Learned estimates of DFT results for materials that may not exist (not first-principles results)

formula & symmetry & case & functional & remark & result \\
\hline
monoclinic MgIn$_{2}$O$_{4}$ (magnesium indium oxide) & No. 8 & (0 1 0) facet, from the bulk band edges & ML-DFT-r2SCAN & - & ionization energy 6.3 eV \\
tetragonal BN$_{5}$Zr$_{3}$ & No. 130 & temperature: 300 & ML-DFT-r2SCAN & - & mean lattice thermal conductivity with one isotope of each element at 300 K by the Boltzmann equation in r2SCAN 5 W/(m K) \\
a-Ge–Se–S (28 at.% Ge, 64 at.% Se and 8 at.% S) & - & - & ML-r²SCAN+D3 & a learned potential made the glass & formation energy -0.2 eV/atom \\
Gd3IrO6 & R-3 & O vacancy & ML-r²SCAN with HSE06 band edges & further charges may be stable & transition level above valence band (+1/0) 1.0 eV \\
HoZnPO & R-3m & interstitial Mg & an ML model of the study of a defect (r²SCAN, against HSE06's band edges) & further charges may be stable & defect's formation energy in mid-gap, under the growth that favours it 3.6 eV \\
NaCl(100)/BaMg$_{2}$Sb$_{2}$(10$\bar{1}$1) heterojunction & - & - & ML-r²SCAN+rVV10 with HSE06 band edges & - & valence offset (film less substrate) -4.5 eV \\
amorphous Hf46Al29Y25 oxide & - & - & ML-r²SCAN with HSE06's shift & a learned potential made the glass; this method failed a lab check & predicted Tauc gap 5.6 eV \\
hexagonal Mg (magnesium) & No. 194 & dilute W impurity & ML-DFT-r2SCAN & - & heat of solution from its element 2.1 eV \\
triclinic CsO$_{3}$Ti & No. 2 & - & ML-DFT-r2SCAN & - & predicted band gap 3.4 eV \\
La6SnS4 & Cmcm & - & ML-r²SCAN+rVV10 & - & formation energy -2.0 eV per atom \\
tetragonal Ba$_{15}$CdCu$_{8}$Mo$_{8}$O$_{48}$ & No. 115 & - & ML-r²SCAN+U & - & shear modulus 63 GPa \\
CuAu(101) on top of YVO$_{4}$(110) (zircon structure) & - & - & ML-r²SCAN+rVV10 & this method failed a lab check & work of separation 0.6 J/m² \\
rhombohedral Ge$_{2}$O$_{10}$Si$_{2}$Zr & No. 161 & - & ML-DFT-r2SCAN & - & static dielectric constant 9 \\
hexagonal AsBCa$_{3}$O$_{3}$ & No. 194 & N-on-O substitution, Δμ at the growth limit of lowest defect ΔH$_{f}$ & ML-r²SCAN with HSE06 band edges & further charges may be stable & formation energy with Fermi level in mid gap 0.8 eV \\
triclinic BF$_{5}$Ni & No. 2 & (1 0 0) facet & ML-r²SCAN+U+rVV10 & - & ionization energy 9.0 eV \\
a-Ge–P–Se (18 at.% Ge, 15 at.% P and 67 at.% Se) & - & - & ML-r²SCAN+rVV10 & a learned potential made the glass & formation energy -0.1 eV/atom \\
MgAg(110) grown on RbCl(100) & - & - & ML-r²SCAN+rVV10 & this method failed a lab check & work of separation 0.3 J/m² \\
a-SiScO$_{x}$ (Si:Sc = 70:30) & - & - & ML-DFT-r2SCAN & a learned potential made the glass & static dielectric constant 6.7 \\
tetragonal AlBeCuHgTe$_{4}$ & No. 82 & (0 0 1) facet & ML-DFT-r2SCAN & - & ionization energy 5.1 eV \\
orthorhombic B$_{4}$Co$_{2}$Fe & No. 38 & - & ML-DFT-r2SCAN & - & bulk modulus 283 GPa \\
orthorhombic AlHMoSi & No. 62 & - & ML-DFT-r2SCAN & - & bulk modulus 169 GPa \\
tetragonal Al$_{5}$Ca$_{4}$Mg$_{3}$ & No. 81 & - & ML-r²SCAN+rVV10 & - & shear modulus 30 GPa \\
Tl7GaAs8 & P-6m2 & - & ML-r²SCAN+rVV10 & - & formation energy 0.0 eV per atom \\
triclinic Cs$_{4}$O$_{4}$Sn & No. 2 & - & ML-DFT-r2SCAN & - & electron effective mass 0.4 electron masses \\
Mg4NiO5 & I-4m2 & - & ML-r²SCAN+U & - & bulk modulus 171 GPa \\
PbTcSe & F-43m & - & ML-r²SCAN+rVV10 & - & shear modulus 18 GPa \\
EuAuP & P63/mmc & - & ML-DFT-r2SCAN & - & plasma frequency 1.8 eV \\
monoclinic In$_{2}$S$_{3}$ (indium sulfide) & No. 9 & (0 1 0) facet, from the bulk band edges & ML-DFT-HSE06 & - & ionization energy 6.6 eV \\
LaAsTe(001) grown on RuAs$_{2}$(101) & - & - & ML-r²SCAN+rVV10 & this method failed a lab check & work of separation 1.5 J/m² \\
cubic Ca$_{6}$Ge$_{3}$N$_{3}$Ti$_{7}$ & No. 221 & (2 1 0) facet & ML-DFT-r2SCAN & - & surface energy 1.3 J/m² \\
monoclinic BiCo$_{3}$MnO$_{8}$ & No. 12 & - & ML-r²SCAN+U+rVV10 & - & bulk modulus 126 GPa \\
rhombohedral BrF$_{2}$Rb & No. 166 & - & ML-DFT-r2SCAN & - & formation energy -1.8 eV per atom \\